Machine-learning estimates for possibly hypothetical materials (not first-principles results):

Si24TeSe47 (P1, #1), (10-2) facet by ML-r2SCAN+rVV10 => ionization potential 5.66 eV
AgAlGeS4 (I-4, #82), (100) facet by ML-r2SCAN => ionization potential 6.41 eV
Li3TlF6 (Pna2_1, #33), (010) facet by ML-r2SCAN+rVV10 => ionization potential 8.81 eV
zinc silicon arsenide (ZnSiAs2) (P-4m2, #115), (112) facet by ML-r2SCAN => ionization potential 5.13 eV
LiCaYMo2O10 (P-3m1, #164), (10-12) facet by ML-r2SCAN => ionization potential 7.24 eV
Cs6Te6OsS5 (P4/nmm, #129), (102) facet by ML-r2SCAN => ionization potential 3.66 eV
thorium(IV) nitride (Th3N4) (R-3m, #166), (0001) facet by ML-r2SCAN => ionization potential 4.42 eV
Be2SiS2Cl4 (Ibam, #72), (010) facet by ML-r2SCAN => ionization potential 6.85 eV
ScO(NO3) (I4, #79), (100) facet by ML-r2SCAN+U => ionization potential 8.11 eV
gallium(III) selenide (Ga2Se3) (C2/c, #15), (001) facet by ML-r2SCAN+rVV10 => ionization potential 5.79 eV
germanium monosulfide (GeS) (Fm-3m, #225), (100) facet by ML-r2SCAN+rVV10 => ionization potential 4.35 eV
GeWO4 (P2/c, #13), (110) facet by ML-r2SCAN => ionization potential 6.56 eV
YMnInS3 (Pnma, #62), (011) facet by ML-r2SCAN+rVV10 => ionization potential 4.98 eV
KRbMg5As4 (Cmcm, #63), (100) facet by ML-r2SCAN => ionization potential 3.27 eV
NaLaSe2 (R-3m, #166), (0001) facet by ML-r2SCAN+rVV10 => ionization potential 4.11 eV
CrSn7O16 (Immm, #71), (10-1) facet by ML-r2SCAN => ionization potential 6.82 eV